All results below come from a machine-learned surrogate that estimates what the named method would give; none is a calculation or measurement. Some random noise has been added.

The value we adopt for the ML-predicted HSE06 pair binding strength (energy by which the neutral pair lies below its separate neutral constituents) of the Sc adatom in the first coordination shell of O at a site normally held by Se in monolayer WSe2 is about 1.90 eV.
Note on Fe at an interstitial site next to the Bi-on-Be substitution in BeO (P63mc): pairing energy (isolated neutral defects minus neutral pair, positive if bound) with ML-predicted HSE06 is 0.1 eV.
What does ML-predicted HSE06 give for the pair binding energy of C at a site normally held by O with an interstitial Nb atom as its nearest neighbour in SiO2 (P3221) (remark: all defects neutral)? 6.4 eV.
The short answer is that the ML-predicted HSE06 pairwise binding energy for Zr at a site normally held by Ge as a nearest neighbour of a vacancy on the O sublattice in rutile GeO2 (remark: all defects neutral) is about 0.0 eV.
For the pair stabilization energy (energy saved by combining two neutral defects into a neutral complex) of fluorite CaF2 with substitutional H on the F site sitting right next to the S interstitial, ML-predicted HSE06 yields about 3.60 eV.
The ML-predicted HSE06 value of the neutral binding energy (referenced to the two isolated neutral defects, positive if pairing is favoured) for a pair of adjacent defects in rutile GeO2 comprising As at a site normally held by O and the O monovacancy is 1.7 eV.
The binding energy for the nearest-neighbour configuration of Mo on the Ce sublattice and substitutional Ni on the Ce site in CeO2 (Fm-3m) (remark: all defects neutral), according to ML-predicted HSE06, is 0.8 eV.
For the nearest-neighbour pair of a single Sr atom replacing C and the B_i defect in C, we find the ML-predicted HSE06 pair binding energy (neutral charge states, negative if unbound) to be about 5.81 eV.
The ML-predicted HSE06 result for the pairwise binding energy of the nearest-neighbour pair of one vanadium atom in an interstitial position and a single Cl atom replacing N in cubic BN (remark: all defects neutral) is about 1.0 eV.
The ML-predicted HSE06 pair binding energy for Sb at a site normally held by W and an adsorbed Al atom on neighbouring sites in monolayer WSe2 (remark: all defects neutral) is 2.3 eV.
